{"formula": "orthorhombic ordered BeTe0.25S0.75", "sg": "Pmn2_1, #31", "xc": "ML-r²SCAN", "vibrational free energy (1000 K) [meV/atom]": -202}
{"formula": "bromapatite (Ca5(PO4)3Br)", "xc": "ML-r²SCAN", "vibrational free energy (1000 K) [meV/atom]": -199}
{"formula": "hexagonal LaCu5", "sg": "P6/mmm, #191", "xc": "ML-r²SCAN", "vibrational free energy (1000 K) [meV/atom]": -439}
{"formula": "orthorhombic ZrIn2", "sg": "Fddd, #70", "xc": "ML-r²SCAN", "vibrational free energy (1000 K) [meV/atom]": -459}
{"formula": "YBi2OsO7", "sg": "Amm2", "xc": "ML-r²SCAN", "vibrational free energy (1000 K) [meV/atom]": -274}
{"formula": "rhombohedral Ti3IrSe8", "sg": "R-3m, #166", "xc": "ML-r2SCAN+rVV10", "vibrational free energy (1000 K) [meV/atom]": -404}
{"formula": "tetragonal SrTi4Cr6C", "sg": "P-4m2, #115", "xc": "ML-r²SCAN", "vibrational free energy (1000 K) [meV/atom]": -320}
{"formula": "BiMg2MoS6", "sg": "R3", "xc": "ML-r2SCAN+U", "vibrational free energy (1000 K) [meV/atom]": -346}
{"formula": "monoclinic Y(CH3ON)2(HCO2)3", "sg": "C2, #5", "xc": "ML-r²SCAN", "vibrational free energy (1000 K) [meV/atom]": -19}
{"formula": "tetragonal CuScAu2", "sg": "P4_3, #78", "xc": "ML-r²SCAN", "vibrational free energy (1000 K) [meV/atom]": -482}
{"formula": "tetragonal Mg3TlN3", "sg": "P4/mmm, #123", "xc": "ML-r²SCAN", "vibrational free energy (1000 K) [meV/atom]": -237}
{"formula": "YSiGe", "sg": "P63/mmc", "xc": "ML-r²SCAN", "vibrational free energy (1000 K) [meV/atom]": -397}